Estimates for ideal, clean interfaces

formula & functional & remark & W$_{sep}$ [J m-2] \\
\hline
Ta$_2$GaC(0001) grown on Te$_2$O$_5$(001) & surrogate r²SCAN+rVV10 & this method failed a lab check: work of separation & 3.56 \\
P63/mmc NiAs(10-11) on Cmcm BaZnOS(010) & surrogate r²SCAN+rVV10 & this method failed a lab check: work of separation & 0.86 \\
RuS$_2$(100) grown on SiS$_2$(010) & surrogate r²SCAN+rVV10 & - & 0.76 \\
Nb$_5$B$_6$(010) grown on ZnSiN$_2$(010) & surrogate r²SCAN+rVV10 & this method failed a lab check: work of separation & 3.01 \\
Pnma Ru2Si(001) on P4/mbm Hf3Ge2(111) & surrogate r²SCAN+rVV10 & - & 4.26 \\
Pnma NiGe(101) on P63/m LaBr3(10-10) & surrogate r²SCAN+rVV10 & this method failed a lab check: work of separation & 0.42 \\
SrPd$_5$(0001) grown on CuS(0001) & surrogate r²SCAN+rVV10 & - & 2 \\
RbSmSe$_2$(10$\bar{1}$4) grown on Ge(100) & surrogate r²SCAN+rVV10 & - & 0.66 \\